formula & space group & method & result \\
\hline
Sn5Zr3Pu2S20 & Pbcn, #60 & ML-DFT-HSE06 & optical permittivity ε_opt 7.24 \\
MnCoGeO6 & P4_2nm, #102 & ML-r2SCAN+U & optical permittivity ε_opt 8.6 \\
Ba7H12Br2 & P-6, #174 & ML-DFT-HSE06 & optical permittivity ε_opt 3.73 \\
AgUO5B & Pbcm, #57 & ML-DFT-HSE06 & optical permittivity ε_opt 3.69 \\
BiTlKF6 & Pc, #7 & ML-r2SCANh & optical permittivity ε_opt 2.80 \\
AlBeAsS & Pca2_1, #29 & ML-DFT-r2SCAN & ion-clamped dielectric constant (r²SCAN) 6.49 \\
Cd2Ac2Sr3As6 & P6_3/mmc, #194 & ML-r2SCAN and r2SCAN+rVV10 & optical permittivity ε_opt 10.3 \\
Ga2O2(CN2) & P-3m1 & ML-DFT-r2SCAN & optical permittivity ε_opt 3.54 \\
C5H12F5N2P & Cc, #9 & ML-DFT-HSE06 & optical permittivity ε_opt 2.21 \\
NbBaO3I & Pnma, #62 & ML-DFT-r2SCAN & optical permittivity ε_opt 4.45 \\
Si2Te2SeS & C2 & ML-DFT-r2SCAN & ion-clamped dielectric constant (r²SCAN) 6.22 \\
WV2SiO6 & P1, #1 & ML-r2SCAN+U and HSE06 & optical permittivity ε_opt 6.01 \\